Estimated by a model fitted to DFT

At the estimated HSE level, the Y–Fe complex (Y$_{\mathrm{Ga}}$–Fe$_{\mathrm{i}}$) in hexagonal GaN shows a complex binding energy for (Y$_{\mathrm{Ga}}$-Fe$_{\mathrm{i}}$)$^{+1}$ formed from Y$_{\mathrm{Ga}}^{0}$ + Fe$_{\mathrm{i}}^{+1}$ (positive means attraction) of 0.2 eV. At the estimated HSE level, the Zn–O complex (Zn$_{\mathrm{Al}}$–O$_{\mathrm{i}}$) in α-Al$_2$O$_3$ in R$\bar{3}$c shows a complex binding energy for neutral pair from neutral constituents (positive means attraction) of 1.16 eV. At the ML-HSE level, O-vacancy-assisted migration of O-site Te in tetragonal HfSiO$_4$ in I4$_1$/amd (zircon-type, 2+ charge state) shows a migration barrier of 3.52 eV. At the ML-predicted HSE level, the N–Si complex (N$_{\mathrm{O}}$–Si$_{\mathrm{Zr}}$) in monoclinic HfZrO$_4$ in Pc (modeled as an ordered alloy) (remark: shallow levels aren't counted) shows a (-1/+1) transition level above the valence band of 2.24 eV. At the surrogate HSE level, the Ca–La complex (Ca$_{\mathrm{Sc}}$–La$_{\mathrm{Sc}}$) in bixbyite Sc$_2$O$_3$ shows a complex binding energy for neutral pair from neutral constituents (positive means attraction) of 0.22 eV. According to surrogate HSE, the B–H complex (B$_{\mathrm{Y}}$–H$_{\mathrm{i}}$) in cubic Y$_2$O$_3$ has a complex binding energy for (B$_{\mathrm{Y}}$-H$_{\mathrm{i}}$)$^{-1}$ formed from B$_{\mathrm{Y}}^{0}$ + H$_{\mathrm{i}}^{-1}$ (positive means attraction) of 0.81 eV. According to ML-HSE, the As–O complex (As$_{\mathrm{O}}$–O$_{\mathrm{i}}$) in bixbyite In$_2$O$_3$ has a complex binding energy for neutral pair from neutral constituents (positive means attraction) of 1.74 eV. At the ML-HSE level, migration of the W interstitial in monoclinic HfO$_2$ in P2$_1$/c (monoclinic, 1+ charge state) shows a migration barrier of 3.17 eV. At the ML-estimated HSE level, C on Si's site next to P on Si's site in Si2N2O in Cmc21 (remark: shallow levels aren't counted) shows a (-3/-1) transition level above the valence band of 5.95 eV. According to estimated HSE, the P–Cu complex (P$_{\mathrm{Ga}}$–Cu$_{\mathrm{i}}$) in monoclinic Ga$_2$O$_3$ has a complex binding energy for neutral pair from neutral constituents (positive means attraction) of 1.02 eV. At the ML-predicted HSE level, the Ge–Mg complex (Ge$_{\mathrm{Si}}$–Mg$_{\mathrm{Si}}$) in Si-I shows a complex binding energy for (Ge$_{\mathrm{Si}}$-Mg$_{\mathrm{Si}}$)$^{-2}$ formed from Ge$_{\mathrm{Si}}^{0}$ + Mg$_{\mathrm{Si}}^{-2}$ (positive means attraction) of 0.06 eV. At the ML-estimated HSE level, N on Si's site next to P on Si's site in β-Si3N4 in P63/m (remark: shallow levels aren't counted) shows a (-4/-2) transition level above the valence band of 4.78 eV.